Formula & Symmetry & System & Functional & Remark & Result \\
\hline
Ir3Al on amorphous HfO2 & - & - & ML-r2SCAN & a learned potential made the glass & unrelaxed work of separation 2.59 J/m² \\
Li2BaSrH6 & Fm-3m & - & ML-r2SCAN & - & mean electron effective mass 0.43 m_e \\
non-crystalline Te53Se34Ga13 & - & - & ML-r²SCAN+D3 & a learned potential made the glass & formation energy -0.10 eV/atom \\
argyrodite Ag7PSe6 & - & - & ML-r2SCAN & - & mean electron effective mass 0.182 m_e \\
TlNbB2O6 & Pna21 & - & ML-r2SCAN & - & electronic permittivity by r2SCAN 3.68 \\
NiTe4 & Pnnm & tellurium diffusion via vacancies, path: the easiest & ML-r²SCAN on a learned potential's paths & - & migration barrier 0.54 eV \\
AgBaN & P42/mmc & - & ML-r2SCAN & without LO-TO splitting & highest zone-center phonon frequency 611 cm-1 \\
La5B3O12 & P42 & - & ML-r²SCANh & - & formation energy -3.46 eV/atom \\